Nd4N2Se3 (space group C2/c) (T = 300 K) was studied in ML-r2SCAN+rVV10, where its median speed (heat carriers) equals 2.03 km/s. ZnGa2Co3SbAs2 (space group P4/nmm) was studied in ML-r2SCAN+rVV10, where its magnetisation equals 0.021 T. Within ML-r²SCAN, GeIr2O7 (space group Pnna) is found to have an elastic constant (C12) of 110 GPa. Pt6CuSi (space group Fm-3m) was studied in ML-r²SCAN (remark: probably metallic, and in good metals electrons carry most of the heat), where its minimum lattice thermal conductivity equals 0.776 W/(m K). Gd2CuO4 (space group Cmce) was studied in ML-r2SCAN and HSE06, where its ionic permittivity equals 12.0. Ba5InAg2Os3 (space group C2/m) was studied in ML-r²SCAN, where its permittivity at 633 nm (ε2) equals 13.5. BaSrGa4Cu6 (space group Cmmm) was studied in ML-r²SCAN, where its elastic constant (C33) equals 112 GPa. K2Mg8Mn12V5O39 (space group Im-3m) was studied in ML-r2SCAN+U, where its log moment slope with log volume equals 0.21.